compound, space group, functional, lowest-energy plasmon [eV]
Sc7Ta16V24Zn, P6_3/mmc, ML-DFT-r2SCAN, 18